# Properties predicted by machine learning for materials that may not exist (not first-principles results)

We ran ML-r²SCAN+SOC on RbEr2CuS4 (space group Cmcm) and found that its conduction spin splitting coefficient α is 0.0000 eV Å.

We ran ML-r²SCAN+SOC on CrBi2O6 (space group P-1) and found that its conduction spin splitting coefficient α is 0.0000 eV Å.

We ran ML-r²SCAN+SOC on YGd7Ti6O24 (space group P1) and found that its conduction spin splitting coefficient α is 0.0671 eV Å.

We ran ML-r²SCAN+SOC on CsAl2I6F (space group Pa-3) and found that its conduction spin splitting coefficient α is 0.0000 eV Å.

We ran ML-r²SCAN+SOC on NaTh2TiCoSe8 (space group P-1) and found that its conduction spin splitting coefficient α is 0.0000 eV Å.

When K3NaOsO6 (space group R-3c) is calculated with ML-r²SCAN+SOC, the conduction spin splitting coefficient α is 0.0000 eV Å.

We ran ML-r²SCAN+SOC on C12H15ClN2O2Se (space group P-1) and found that its conduction spin splitting coefficient α is 0.0000 eV Å.

We ran ML-r²SCAN+SOC on B6H16I2As2Pt (space group C2/c) and found that its conduction spin splitting coefficient α is 0.0000 eV Å.